Formula  Space group  Theory  Plasma frequency [eV]
HfTi2Co6Sn21Sb6  P4mm, no. 99  ML-DFT-r2SCAN  2.2
U2Y  P-3m1  ML-DFT-r2SCAN  3.6
Ba3Zn4Ga2  C2/m, no. 12  ML-DFT-r2SCAN  2.9
Y2IrSC  P4/mmm  ML-DFT-r2SCAN  4.8
BaCoNi3Sb2  P63/mmc  ML-DFT-r2SCAN  3.0
AuGeSb  R3, no. 146  ML-r²SCAN+rVV10  1.5
NbPt3  I4/mmm, no. 139  ML-DFT-r2SCAN  4.5
U2Ti  P6/mmm, no. 191  ML-DFT-r2SCAN  3.8